Estimates for ideal, clean interfaces

Formula, Functional, Remark, Interfacial work of separation [J m-2]
Pmmn Cu3Sn(100) on C2/m NbTe2(20-1), ML-predicted r2SCAN+rVV10, -, 0.87
manganese dioxide (110) covered by SrBiO₃ (010), ML-predicted r2SCAN+rVV10, -, 2.25
RbHoS₂ (101̄4) covered by silver (100), ML-predicted r2SCAN+rVV10, this method failed a lab check: work of separation, 0.83
potassium chloride (100) covered by scandium antimonide (100), ML-predicted r2SCAN+rVV10, this method failed a lab check: work of separation, 0.23
palladium monosilicide (101) covered by ruthenium aluminide (100), ML-predicted r2SCAN+rVV10, -, 4.52
film of gold (001) on MnP-type nickel germanide (210), ML-predicted r2SCAN+rVV10, "this method has passed no lab check, and failed one on pairs that react", 2.21
tellurium (101̄0) covered by TaRu (111), ML-predicted r2SCAN+rVV10, this method failed a lab check: work of separation, 2.91
Nb₄O₅ (101) covered by tin (110), ML-predicted r2SCAN+rVV10, -, 1.91
RbDyS₂ (101̄4) covered by ruthenium (0001), ML-predicted r2SCAN+rVV10, this method failed a lab check: work of separation, 1.71
SrMg₂Sb₂ (0001) covered by ruthenium (101̄1), ML-predicted r2SCAN+rVV10, this method failed a lab check: work of separation, 2.11
magnesium aluminate (110) covered by sodium iodide (110), ML-predicted r2SCAN+rVV10, -, 0.57
HfRu (110) covered by hafnium nitride (100), ML-predicted r2SCAN+rVV10, -, 3.29